Surrogate-model predictions for known or invented materials

[ML-r²SCAN] Sr2Rh4SnGe3 [P-4m2]: Im ε_inter at ħω = 2 eV = 11.8
[ML-r²SCAN] Hf₂Ir₃Pd₂B₄ [Fmmm]: Im ε_inter at ħω = 2 eV = 19.2
[ML-r²SCAN] AgPd₇In₂Bi₂ [P4/mcc]: Im ε_inter at ħω = 2 eV = 16.8
[ML-r²SCAN] ZrTiWMn₃ [P6₃mc]: Im ε_inter at ħω = 2 eV = 29.9